Estimated by a model fitted to DFT

ML-estimated r²SCAN+rVV10 gives a hexagonal Re(10-11)/zircon-type HfSiO4(110) junction (remark: this method failed a lab check: work of separation) a work of separation of 1.7 J/m². ML-estimated r²SCAN+rVV10 predicts that a β-WP2(010)/CaCu5-type YCo5(10-10) junction has a work of separation of 3.6 J/m². ML-estimated r²SCAN+rVV10 predicts that Rh(111) on Si3N4(10−10) (β-silicon nitride structure) (remark: this method failed its lab check) has a work of separation of 2.8 J/m². ML-estimated r²SCAN+rVV10 predicts that a tetragonal TaAs(001)/monoclinic Pd7Se2(001) junction has a work of separation of 3.9 J/m².